compound  symmetry  case  theory  remark  result
Rb3TiF7  P4/mbm  -  ML-HSE06  -  optical permittivity ε_opt 2.14
ThZr5C5B  P21/m  (001) surface  ML-r2SCAN  -  workfunction 2.59 eV
AlAsSb (Sb content 18.75%)/AlAs heterojunction (substrate: GaAs(001))  -  -  ML-HSE06 + SOC  this method failed a lab check  valence band offset (AlAs0.8125Sb0.1875 relative to AlAs) 0.41 eV
ScP/H-terminated diamond(100) interface  -  -  ML-r2SCAN with HSE06 band edges  this method failed a lab check  Schottky barrier height for electrons 4.43 eV
NbIrS4 bilayer  -  -  ML-r2SCAN+rVV10  this method failed a lab check  interlayer separation energy 0.346 J/m2
sodium copper uranium telluride (Na2Cu2UTe4)  C2/m, monoclinic  (021)-oriented surface  ML-r2SCAN  -  adsorption energy E_ads of H at the r2SCAN level 0.46 eV
Nb2O3  P4/m  -  ML-r2SCAN+U  -  estimated band gap 0.00 eV
yttrium hafnium tantalum boride (Y8Hf9TaB36)  R-3m, rhombohedral  -  ML-r2SCAN  -  estimated band gap 0.00 eV
CrIn6Lu2MoPd4  Cmmm, orthorhombic  -  ML-r2SCAN  -  free-carrier plasma frequency 3.09 eV
In0.3125Ga0.6875As0.0625Sb0.9375/GaAs0.5625Sb0.4375 on In0.25Ga0.75As(001)  -  -  ML-HSE06 + SOC  this method failed a lab check  valence band offset (In0.3125Ga0.6875As0.0625Sb0.9375 relative to GaAs0.5625Sb0.4375) 0.63 eV
francium thallium iridium fluoride (Fr2TlIrF6)  Iba2, orthorhombic  -  ML-r2SCAN  -  effective mass of electrons 1.43 m_e
amorphous B30H40Mg23N7 at 1.703 g/cm³  -  -  ML-r2SCAN+rVV10  a learned potential made the glass  ΔE_f -0.33 eV/atom
B4In3Ir2Ni6Y4  P4mm, tetragonal  -  ML-r2SCAN, quasi-harmonic to first order  -  average linear CTE at 300 K (r2SCAN) 10.6 ×10⁻⁶ K⁻¹
Im-3m Mo(100) on Fd-3m C(100)  -  -  ML-r2SCAN+rVV10 with HSE06 band edges  this method failed a lab check  Schottky barrier height for electrons 4.19 eV
Tc3Cu on top of SiO2  -  -  ML-r2SCAN  a learned potential made the glass  work of adhesion W_ad for rigid separation 0.95 J/m2
Pt7Au3  C2/m  -  ML-r2SCAN  -  formation energy per atom 0.04 eV/atom
amorphous Si58Y24Sc18 oxide  -  -  ML-r2SCAN  a learned potential made the glass  formation energy E_f -3.26 eV/atom
N21O14Sn29  R-3, rhombohedral  -  ML-r2SCAN  -  formation energy per atom -0.48 eV/atom
V5Ga3As  Imm2  (001) surface  ML-r2SCAN  -  E_ads of NH3 (r2SCAN) -1.16 eV
barium copper oxide (BaCuO2)  R-3m, rhombohedral  (10-17)-oriented surface  ML-r2SCAN  -  surface formation energy 0.46 J/m2
KNbO3/PbTiO3 heterojunction (substrate: Sr0.5Pb0.5TiO3(001))  -  -  an ML model of a dielectric-dependent hybrid + SOC  this method failed a lab check  conduction band offset (PbTiO3 relative to KNbO3) 0.56 eV
cadmium lanthanum manganese oxide (CdLa2Mn2O7)  Aem2, orthorhombic  -  ML-HSE06  -  estimated band gap 0.00 eV
NbCrN/GaN(000-1) interface  -  -  ML-r2SCAN with HSE06 band edges  this method failed a lab check  Schottky barrier height for electrons 0.89 eV
Al4C4Ge  Pnnm, orthorhombic  -  ML-r2SCAN  -  hole effective mass m_p* 1.19 m_e